# Estimates from a network trained on simulations for known or invented materials (not first-principles results)

The (111) surface plane of MoCuGeAu (P4/nmm) was studied in ML-r²SCAN, where its γ_surf equals 1.23 J m-2.